Surrogate-model predictions (not first-principles results):

With ML-DFT-r2SCAN, we obtain for ZnCaO2 (P3121, No. 152) (at 300 K) an isotopically pure lattice thermal conductivity of 2.89 W/(m K).
Calculations on amorphous SiO2/HfO2 with a mixed-oxide dipole layer (75% Pr, 25% In) with ML-DFT-r2SCAN (remark: a learned potential made the glass; this method failed a lab check; the HfO2 is largely crystalline) yield a threshold shift of -0.521 V.
With ML-DFT-r2SCAN, we obtain for Sc2YGeC (Cmcm, No. 63) a plasma frequency of 2.57 eV.
Calculations on a rhombohedral BaTiF6 (10-10)/cubic Ge (110) heterostructure with ML-r2SCAN+rVV10 with HSE06 band edges yield a valence offset (film less substrate) of -6.23 eV.
Calculations on a HfNi2Ga/GaSb (100) Schottky junction with ML-r2SCAN with HSE06 band edges (remark: this method failed a lab check) yield an electron barrier of 0.30 eV.
With ML-DFT-r2SCAN, we obtain for CoK2O3 (C2/m, No. 12) an electronic permittivity of 3.84.
With ML-DFT-r2SCAN, we obtain for Ta alloyed with Cd (T = 600 K) a free energy of segregation to grain boundaries of -0.42 eV.
With ML-r2SCAN+rVV10, we obtain for Ca3B16Br2 (R-3m, No. 166) a bulk modulus of 127 GPa.